A fitted model's guesses for known or invented materials.

[ML-HSE06] Mg2 Mn1 O6 Ti1 (P21/c, no. 14): estimated bandgap = 3.31 eV
[ML-r2SCANh] aluminium arsenate (P3121, no. 152): high-frequency dielectric constant = 2.52
[ML-HSE06] Cu2 Si1 Te3 (Cc, no. 9), nitrogen atom occupying a tellurium lattice site (NTe) (remark: further charges may be stable): E(−1/0) - E_VBM = 0.01 eV
[ML-r2SCAN+rVV10] monoclinic Hf2Te(100)/trigonal SrZn2As2(0001) (remark: this method failed a lab check): ideal work of separation = 1.18 J/m2
[ML-r2SCAN] RhCu7Al6 (P-31m): elastic shear modulus = 56 GPa
[ML-r2SCAN+rVV10] a-Si-Sb-Se (22 at.% Sb and 7 at.% Se, balance Si) (remark: a learned potential made the glass): formation energy E_f = 0.15 eV/atom
[ML-r2SCAN] Al15Si8SbSe8 (C2): high-frequency dielectric constant = 8.5
[ML-r2SCAN] Ti3N7 (P4/mmm), (110) surface: work function φ = 3.68 eV
[ML-r2SCAN with HSE06 band edges] HfSi2/diamond(100) Schottky contact (remark: this method failed a lab check): electron injection barrier = 3.91 eV
[ML-r2SCAN+rVV10] lithium strontium germanate (Pc, no. 7): estimated bandgap = 4.77 eV
[ML-r2SCAN+rVV10] amorphous sodium phosphorus yttrium zirconium oxide (P/(Na+P+Y+Zr) = 0.3, Y/(Na+P+Y+Zr) = 0.28, Zr/(Na+P+Y+Zr) = 0.1) (remark: a learned potential made the glass): density = 3.74 g/cm³
[ML-r2SCAN+U and HSE06] lithium iron(III) pyrophosphate (Pmm2, no. 25): high-frequency dielectric constant = 2.96
[ML-r2SCAN+rVV10] CaIn2Te2O2 (R-3m), (11-20) surface: surface energy = 0.57 J/m2
[ML-HSE06 on a learned potential's paths] Mg1 Mn3 O9 Zn4 (P-1, no. 2), oxygen vacancy diffusion, ion charge: -2, path: the easiest: diffusion energy barrier = 1.00 eV
[ML-r2SCAN+rVV10 with HSE06 band edges] cubic K3AuO(100)/tetragonal SrMoO4(001) heterointerface, fit 2: valence band lineup (K3AuO measured from SrMoO4) = 3.66 eV
[ML-r2SCAN] Al1 In1 Mn1 (P-62m, no. 189), (11-21) face: surface energy = 0.80 J/m2